Surrogate-model predictions

Crystal & Symmetry & System & Theory & Result \\
\hline
HfSiO4 & I41/amd & interstitial P atom carrying total charge +3, zircon-type & estimated r2SCAN & energy barrier for diffusion (excluding formation) 1.75 eV \\
TiN & Fm-3m & Hf migration by the vacancy mechanism, rock-salt, on N's site, paired with a vacancy of N & ML-estimated r2SCAN & migration barrier 3.76 eV \\
SiGe & F-43m & interstitial zirconium diffusion, ordered zinc-blende, charge +2 & surrogate r2SCAN & rate-limiting migration barrier 1.97 eV \\
rock-salt TaC & - & Ta-site As with an adjacent Ta vacancy & ML-predicted r2SCAN & diffusion barrier 4.41 eV \\
Y3Al5O12 & - & +4 state of the Zr interstitial, garnet & surrogate r2SCAN & migration barrier 1.65 eV \\
GeO2 & P42/mnm & interstitial Fe diffusion, rutile, charge +3 & ML-estimated r2SCAN & migration barrier 0.74 eV \\
SiC & P63mc & +3 state of Cr_Si–V_Si pair, 4H & ML-predicted HSE06 & diffusion barrier 5.75 eV \\
wurtzite ZnO & - & I_O-V_O pair in the +1 charge state & surrogate r2SCAN & migration barrier 2.73 eV \\